These calculated values have been blurred a little, so none is exact

[approximate HSE06] m-HfO2, S on O's site next to interstitial O (remark: S_O–O_i(+4) has rearranged away from the named sites): binding energy of the +4 complex = 3.8 eV
[approximate HSE06] 4H-SiC, N_i interstitial beside substitutional arsenic on the silicon sublattice (remark: N_i can rearrange into a lower defect): binding energy (positive if they attract) (As_Si(+1) + N_i(-1) → As_Si–N_i(0)) = 0.43 eV
[approximate HSE06] Hf0.5Zr0.5O2 in hafnia's polar orthorhombic form, with Hf and Zr in alternate (001) planes, substitutional strontium on the hafnium sublattice paired with titanium replacing a hafnium atom: transition level below conduction band (-3/-4) = -0.01 eV